Surrogate-model predictions

InGaZnO4 (P2/m), potassium on the gallium site paired with a tin atom occupying a gallium site, an ordered alloy
functional: ML-estimated HSE06
binding energy of the complex formed via K_Ga(+1) + Sn_Ga(+1) → K_Ga–Sn_Ga(+2): -0.07 eV

monoclinic ZrO2, Ba substituting for Zr in the first coordination shell of substitutional N on the O site
functional: ML-HSE06
remark: shallow levels aren't counted
0/-1 level relative to the VBM: 2.24 eV

zinc-blende AlAs, interstitially diffusing F in charge state +1
functional: ML-HSE06
long-range migration barrier: 2.08 eV

4H-SiC, W in interstitial configuration in charge state +3
functional: ML-predicted r2SCAN
activation energy for migration: 2.01 eV